Estimates for ideal, clean interfaces

Q: What does estimated r2SCAN+rVV10 give for orthorhombic LaRh (001)/trigonal La2O3 (0001) (remark: this method failed a lab check: work of separation)?
A: The work of interfacial separation is 1.1 J/m^2.

Task: estimate the estimated r2SCAN+rVV10 result for TaN (10-10) [P-62m]/trigonal ZrTe2 (0001).
Answer: work of interfacial separation 1.47 J/m^2

Task: estimate the estimated r2SCAN+rVV10 result for cubic CoSi2 (111)/hcp Os (10-10).
Answer: work of interfacial separation 4.37 J/m^2

Q: What does estimated r2SCAN+rVV10 give for tetragonal Ta2Ni (110)/hexagonal Ho (10-10)?
A: The work of interfacial separation is 3.88 J/m^2.

Task: estimate the estimated r2SCAN+rVV10 result for antifluorite Rh2P (111)/orthorhombic CrSBr (001) (remark: this method failed a lab check: work of separation).
Answer: work of interfacial separation 0.45 J/m^2

Task: estimate the estimated r2SCAN+rVV10 result for cubic FeNi3 (110)/orthorhombic Si2N2O (110) (remark: this method failed a lab check: work of separation).
Answer: work of interfacial separation 2.22 J/m^2

Q: What does estimated r2SCAN+rVV10 give for tetragonal AlGaAs2 (100) [zincblende (110)]/orthorhombic SrSnO3 (001)?
A: The work of interfacial separation is 2.03 J/m^2.

Task: estimate the estimated r2SCAN+rVV10 result for P21/m V2O5(001) on Cmc21 Ag2GeS3(100).
Answer: work of interfacial separation 0.22 J/m^2

Task: estimate the estimated r2SCAN+rVV10 result for hexagonal Hf (0001)/hexagonal ZnO (0001)B (remark: this method failed a lab check: work of separation).
Answer: work of interfacial separation 4.7 J/m^2

Q: What does estimated r2SCAN+rVV10 give for tetragonal CrO2 (100)/tetragonal BaTiO3 (100) (remark: this method failed a lab check: work of separation)?
A: The work of interfacial separation is 1.74 J/m^2.

Task: estimate the estimated r2SCAN+rVV10 result for orthorhombic BaPd (010)/hexagonal NbB2 (0001).
Answer: work of interfacial separation 1.78 J/m^2

Task: estimate the estimated r2SCAN+rVV10 result for cubic LaRu2 (100)/cubic V3Sb (100).
Answer: work of interfacial separation 4.05 J/m^2